Predictions of a model fitted to DFT for real and hypothetical materials (not calculations).

Nb2PS10 [P21212, No. 18] by ML-r²SCAN and r²SCAN+rVV10 → static k value 5.83
Gd4Ti3O12 [Cm, No. 8] by ML-r²SCAN → static k value 33.9
RbNaSm2O4 [C2/m, No. 12] by ML-r²SCAN → static k value 15.3
TaNbP2O10 [P212121] by ML-r²SCAN+rVV10 → static k value 14.2